Machine-learning estimates for materials that may not exist

Compound & Space group & Method & Interband ε2 (1.25 eV) \\
\hline
LaMg2Pd2Sn2 & C2221 & ML-r2SCAN & 21 \\
Ta$_{7}$NbPC$_{6}$ & Cmmm, orthorhombic & ML-r2SCAN & 38 \\
SrMgZnSb & R3m, rhombohedral & ML-r2SCAN & 9 \\
CaCd5 & F-43m & ML-r2SCAN & 49 \\
BaPt$_{2}$InGa & Fm$\bar{3}$m, cubic & ML-r2SCAN & 21 \\
Ca4Al18Zn4Pd8Au3 & P1 & ML-r2SCAN & 30 \\
TbMn$_{6}$Sn$_{6}$ & P6/mmm, hexagonal & ML-r2SCAN & 30 \\
TaNiCoPd & Pmmm, orthorhombic & ML-r2SCAN & 35 \\
Sc2In3Al & Fmmm & ML-r2SCAN & 31 \\
K$_{4}$Yb(GeO$_{3}$)$_{2}$ & Pnnm, orthorhombic & ML-r2SCAN & 1.0 \\
Sc$_{6}$Ge$_{2}$SiS$_{3}$ & C2/m, monoclinic & ML-r2SCAN+rVV10 & 17 \\
La$_{2}$ScMg & Imm2, orthorhombic & ML-r2SCAN & 38 \\
GaTh$_{2}$Mg$_{6}$ & P6/mmm, hexagonal & ML-r2SCAN & 46 \\
V3S2 & Fmm2 & ML-r2SCAN+rVV10 & 27 \\
Zr$_{4}$Ni$_{2}$Ge$_{4}$BiN$_{2}$ & I$\bar{4}$m2, tetragonal & ML-r2SCAN & 25 \\
Sr$_{3}$In$_{4}$Sn$_{4}$ & Immm, orthorhombic & ML-r2SCAN & 30 \\
EuAgSn & P3m1 & ML-r2SCAN+rVV10 & 11 \\
Ni$_{3}$MoTe$_{4}$ & P$\bar{4}$3m, cubic & ML-r2SCAN & 15 \\
ZnNb$_{2}$Ru$_{5}$B$_{2}$ & Cmmm, orthorhombic & ML-r2SCAN & 21 \\
TiRhZn & C2/c & ML-r2SCAN & 31 \\
Ca2HfZrP4 & P2/m & ML-r2SCAN & 16 \\
Y$_{3}$Zn$_{2}$Ga$_{9}$ & Immm, orthorhombic & ML-r2SCAN & 41 \\
La11Rh4In6 & C2/m & ML-r2SCAN & 29 \\
ZrGa$_{6}$FeCo$_{10}$ & Immm, orthorhombic & ML-r2SCAN & 30 \\
W$_{3}$B$_{2}$ & P4/mbm, tetragonal & ML-r2SCAN & 41 \\
Ca$_{3}$ZnAu & P2$_{1}$/m, monoclinic & ML-r2SCAN & 21 \\
Co$_{2}$Mg$_{3}$AuGa$_{4}$ & P$\bar{4}$m2, tetragonal & ML-r2SCAN & 31 \\
Ca$_{2}$Pt$_{4}$Sn$_{3}$As & P$\bar{4}$m2, tetragonal & ML-r2SCAN & 28 \\
Zr$_{2}$GaN & Cmcm, orthorhombic & ML-r2SCAN & 27 \\
TmLu$_{2}$Mg$_{6}$Ir$_{6}$ & I$\bar{4}$m2, tetragonal & ML-r2SCAN & 32 \\
TaRh$_{5}$Sn$_{4}$ & P4/mmm, tetragonal & ML-r2SCAN & 26 \\
Nb$_{2}$CrSi$_{8}$Rh & C2/m, monoclinic & ML-r2SCAN & 18 \\